According to ML-HSE06 hybrid DFT, a La_Ba center in BaHgSe₂ [Pmc2₁] (remark: further charges may be stable) has a transition level ε(0/+) measured from the VBM of 1.5 eV.

According to ML-r2SCAN meta-GGA, a-Al₀.₈₃Si₀.₁₃Ti₀.₀₄O₁.₅₈₅ (remark: a learned potential made the glass) has an εs of 8.